According to ML-RPBE, tetragonal LaOs2B2(001) surface (I4/mmm, no. 139) has an energy of nitrogen adsorption with the revised Perdew–Burke–Ernzerhof (RPBE) functional of -0.52 eV. At the ML-RPBE level, trigonal Mn2Pd3Sb(01-11) surface (P-3m1, no. 164) shows an energy of oxygen adsorption with the revised Perdew–Burke–Ernzerhof (RPBE) functional of 0.17 eV. At the ML model of the study of adsorption in HSE06+D4 (starting from r2SCAN+rVV10's structures) level, the (100) surface of Ag2H3C6O4SF (P21/c) shows an energy of adsorption of CO from the D4-corrected HSE06 hybrid functional of -0.31 eV. At the ML-BEEF-vdW, on RPBE's structures level, cubic Pm3Pd20P6(210) surface (Fm-3m, no. 225) shows a Cl adsorption energy (BEEF-vdW) of -1.67 eV.